## Sc4GeC2Sb (space group P-6m2)
ML-r2SCAN results
modulus of rigidity: 69 GPa

## CuPd2Te6 (space group P-31m)
ML-r2SCAN results
modulus of rigidity: 24 GPa

## NiSi3P4 (space group Pmn2_1)
ML-PBEsol results
modulus of rigidity: 66 GPa

## W2O5 (tungsten(V) oxide) (space group P-1)
ML-r2SCAN+U results
modulus of rigidity: 77 GPa

## CaLa7Ga48Rh8 (space group P1)
ML-r2SCAN results
modulus of rigidity: 45 GPa

## Ba2ScZrO6 (space group Fm-3m)
ML-r2SCAN results
modulus of rigidity: 77 GPa

## La2SF4 (space group P4_2/mnm)
ML-r2SCAN results
modulus of rigidity: 39 GPa

## HfTiS3 (space group P6_322)
ML-r2SCAN results
modulus of rigidity: 61 GPa

## Sc3Hf2Zn3 (space group Immm)
ML-r2SCAN results
modulus of rigidity: 48 GPa

## Li9Fe6V(PO4)8 (space group Pm)
ML-r2SCAN+U results
modulus of rigidity: 48 GPa

## Ag2MgMn2O6 (space group R-3)
ML-r2SCAN+U results
modulus of rigidity: 37 GPa

## LiBa3Ni (space group Cmcm)
ML-PBEsol results
modulus of rigidity: 6 GPa